Estimates from a network trained on simulations for possibly hypothetical materials.

Crystal & Space group & Functional & 589 nm absorption coefficient due to k-conserving transitions [per μm] \\
\hline
Au1 Eu3 O6 & P1̄ & ML-r2SCAN shifted to the HSE06 gap & 0.0 \\
B3 Cs1 O6 Ra1 & P321 & ML-r2SCAN shifted to the HSE06 gap & 0.0 \\
Ba1 N2 Te1 & C2/c & ML-r2SCAN+rVV10 shifted to the HSE06 gap & 0.2 \\
TmGa₃H₄C₈ & P1 & ML-r2SCAN shifted to the HSE06 gap & 0.0 \\